Surrogate-model predictions for materials that may not exist (not calculations).

When the (2 0 1) surface of CuSrGe (space group P2_13, cubic) is calculated with ML-r²SCAN+rVV10, the work function φ is 3.45 eV. When the (3 3 1) surface of Hf5O2 (space group C2/c, monoclinic) is calculated with ML-r2SCAN, the work function φ is 3.58 eV.